These calculated values have been blurred a little, so none is exact.

As for B substituting for Ge or Si at the interface between Si0.5Ge0.5 and the Ge(001) substrate (0.78×10¹⁴ per cm²) (remark: the alloy is an ordered stand-in), the segregation energy (from the interior of Ge) with approximate DFT (r2SCAN) comes out at about -0.01 eV.
If approximate hybrid DFT (HSE06) is used for the Si/Si0.75Ge0.25(001) heterostructure with S replacing an interfacial Ge or Si atom (1.66×10¹⁴ per cm²) (remark: the alloy is an ordered stand-in), the resulting segregation energy (from the interior of Si0.75Ge0.25) is about -0.04 eV.
The approximate DFT (r2SCAN) value of the segregation energy (from the interior of GaN) for Sb_N at the AlN/GaN(0001) interface (0.71×10¹⁴ per cm²) is about -0.05 eV.
Q: What is the approximate hybrid DFT (HSE06) segregation energy (from the interior of Ge) for Pb substituting for Ge or Si at the Ge/Si(001) heterointerface (1.69×10¹⁴ per cm²)? A: about 0.03 eV.
When In replacing Al or Ga at the interface of AlN grown on GaN(0001) (2.85×10¹⁴ per cm²) is treated with approximate hybrid DFT (HSE06), the segregation energy (from the interior of AlN) is about 0.1 eV.
The entry for the Si0.75Ge0.25/Si(001) heterostructure with an interfacial Ge or Si atom replaced by Mg (0.84×10¹⁴ per cm²) (remark: the alloy is an ordered stand-in) records the approximate DFT (r2SCAN) segregation energy (from the interior of Si0.75Ge0.25) as about 0.08 eV.
We report the approximate DFT (r2SCAN) segregation energy (from the interior of Ge) for substitutional N on Ge or Si sites at the Ge/Si0.25Ge0.75(001) interface (0.79×10¹⁴ per cm²) (remark: another sort of site lies lower; the alloy is an ordered stand-in) as -0.2 eV.
The approximate hybrid DFT (HSE06) segregation energy (from the interior of Si) for C in place of Ge or Si at the interface of Si0.75Ge0.25 on Si(110) (1.19×10¹⁴ per cm²) (remark: the alloy is an ordered stand-in) is about -0.03 eV.
For substitutional Pb on Ge or Si sites at the Ge/Si0.25Ge0.75(001) interface (1.59×10¹⁴ per cm²) (remark: the alloy is an ordered stand-in), the approximate hybrid DFT (HSE06) segregation energy (from the interior of Si0.25Ge0.75) is about 0.0 eV.
The predicted segregation energy (from the interior of In0.5Ga0.5As) for Bi in place of As or P at the interface of In0.5Ga0.5As on InP(001) (1.43×10¹⁴ per cm²), using approximate hybrid DFT (HSE06), is about 0.0 eV.
What does approximate DFT (r2SCAN) give for the segregation energy (from the interior of In0.5Ga0.5P) of Sc replacing Ga or In at the interface of In0.5Ga0.5P grown on GaAs(001) (1.56×10¹⁴ per cm²)? 0.06 eV.
With exchange and correlation described by approximate hybrid DFT (HSE06), the segregation energy (from the interior of Si) for Tl in place of Ge or Si at the interface of Si0.75Ge0.25 on Si(110) (1.19×10¹⁴ per cm²) (remark: the alloy is an ordered stand-in) is about -0.1 eV.
In approximate hybrid DFT (HSE06), the segregation energy (from the interior of Ge) associated with Pb in place of Ge or Si at the interface of Ge on Si0.25Ge0.75(001) (1.59×10¹⁴ per cm²) (remark: the alloy is an ordered stand-in) is -0.04 eV.
Our approximate DFT (r2SCAN) estimate of the segregation energy (from the interior of Si) for Cu as an interstitial at the interface of Ge on Si(110) (1.59×10¹⁴ per cm²) (remark: another sort of site lies lower) is about 0.02 eV.
For a system consisting of Bi_P at the In0.5Al0.5P/In0.5Ga0.5P(001) interface (1.55×10¹⁴ per cm²), the approximate hybrid DFT (HSE06) segregation energy (from the interior of In0.5Al0.5P) is -0.24 eV.
For the AlN/GaN(0001) heterojunction with an interfacial H interstitial (2.85×10¹⁴ per cm²), we find the approximate hybrid DFT (HSE06) segregation energy (from the interior of GaN) to be about -0.10 eV.
Result for As_N at the In0.25Ga0.75N/GaN(0001) interface (2.85×10¹⁴ per cm²), approximate hybrid DFT (HSE06) level, segregation energy (from the interior of In0.25Ga0.75N): about -0.1 eV.
